Estimates for ideal, clean interfaces

Task: estimate the ML-predicted r2SCAN+rVV10 result for VIr3(111)/SiC2N4(111) (remark: this method failed a lab check: work of separation).
Answer: work of separation (WoS) 1.59 J m-2

Q: What does ML-predicted r2SCAN+rVV10 give for silver subfluoride (01-11)/FeNi(001)?
A: The work of separation (WoS) is 2.53 J m-2.

Q: What does ML-predicted r2SCAN+rVV10 give for copper tantalum selenide (100)/silica(001) (I-42d)?
A: The work of separation (WoS) is 0.71 J m-2.

Task: estimate the ML-predicted r2SCAN+rVV10 result for tantalum carbide (100)/copper aluminum diselenide (110) (remark: this method failed a lab check: work of separation).
Answer: work of separation (WoS) 0.85 J m-2